# Output of a DFT surrogate for real and hypothetical materials (not first-principles results)

Cd (0001)/lithium niobate-type LiTaO₃ (101̄0) by ML-r²SCAN+rVV10 with HSE06 band edges → ΦBn 0.94 eV
C25H32F6NO2PRu in P1 by ML-r²SCAN+rVV10 → conduction-band effective mass 10.9 mₑ
O2 Rh1 W1 in P2/c by ML-r²SCAN+U+rVV10 → direction-averaged coefficient of linear thermal expansion (CLTE) at 300 K 4.3 10⁻⁶/K
BaSnO₃/LaAlₓSc₁₋ₓO₃ (x = 0.25) heterojunction on a (001) KTaO₃ substrate by an ML model of a dielectric-dependent hybrid+SOC (remark: this method failed a lab check) → conduction-band edge of LaAl₀.₂₅Sc₀.₇₅O₃ above that of BaSnO₃ 3.29 eV
Ti3Ta2Si3 in P63/mcm by ML-DFT-r2SCAN → ωp 2.58 eV
Sr8CuRh4Au3N4 in P4/mmm, (001) surface by ML-r²SCAN+rVV10 → electron work function 3.31 eV
InₓAl₁₋ₓAs (x = 0.5)/In₀.₁₂₅Al₀.₅₆₂₅Ga₀.₃₁₂₅P heterojunction on a (001) AlAs₀.₃₇₅P₀.₆₂₅ substrate by ML-HSE06+SOC (remark: this method failed a lab check) → conduction-band edge of In₀.₁₂₅Al₀.₅₆₂₅Ga₀.₃₁₂₅P above that of In₀.₅Al₀.₅As -0.03 eV
Mg4NiCu in P6222 by ML-DFT-r2SCAN → room-temperature resistivity 11.3 uOhm cm
Cu3 P1 Se2 Te2 in Pmn2₁, (1 1 0) surface plane by ML-r²SCAN+rVV10 → E_vac − E_VBM 4.75 eV
Ta3AlN2 in P-3m1 by ML-DFT-r2SCAN → ωp 3.60 eV
BiFeO₃ (112̄0) [R3c]/TiW (110) [Fd3̄m] [bcc (110)] stack by ML-r²SCAN+rVV10 (remark: this method failed a lab check) → W_sep 4.47 J/m^2
Al3 Ba2 Mg7 Pt1 in I4₁/amd by ML-DFT-r2SCAN → predicted band-gap energy 0.00 eV
amorphous La₁₇.₄Nb₁₆.₁O₆₆.₄ by ML-r²SCAN with HSE06's shift (remark: a learned potential made the glass; this method failed a lab check) → predicted Tauc bandgap Eg 4.66 eV
PdSb/Ge (111) by ML-r²SCAN with HSE06 band edges (remark: this method failed a lab check) → ΦBn 0.65 eV
ScB₁₂/Si (110), with F segregated at the interface by ML-r²SCAN with HSE06 band edges (remark: this method failed a lab check) → ΦBn 0.39 eV
Ti₂CCl₂/ML WSe₂ junction by ML-r²SCAN+rVV10 with HSE06 band edges (remark: this method failed a lab check) → ΦBn 1.25 eV
Ni4 Sn2 Y3 in C2/m by ML-DFT-r2SCAN → ωp 3.14 eV
Mg3 Pb2 in R3̄m by ML-r²SCAN+rVV10 → predicted band-gap energy 0.00 eV
MgZnGaSbN4 in Pc, Li on Mg's site by ML-DD-RSH-CAM (remark: further charges may be stable) → E(0/−1) - E_VBM 0.94 eV
Gd2CuTiO6 in P21/c by ML-r²SCAN+U, with HSE06's ε∞ → static dielectric constant 30.6
As4 B30 P1 Si4 in P1̄ by ML-evGW0 → predicted band-gap energy 2.96 eV
Y₂C (0001) [R3̄m]/YOF (0001) [R3̄m] interface by ML-r²SCAN+rVV10 with HSE06 band edges (remark: this method failed a lab check) → ΦBn 1.07 eV
F5 Hg1 Mn1 in C2/c by ML-DFT-HSE06 → electronic contribution to the dielectric constant 2.67
ZnₓCd₁₋ₓSe (x = 0.5625)/Si₀.₀₆₂₅Ge₀.₈₄₃₇₅Sn₀.₀₉₃₇₅ heterojunction on a (001) InP substrate by ML-HSE06+SOC (remark: this method failed a lab check) → valence-band edge of Zn₀.₅₆₂₅Cd₀.₄₃₇₅Se above that of Si₀.₀₆₂₅Ge₀.₈₄₃₇₅Sn₀.₀₉₃₇₅ -1.47 eV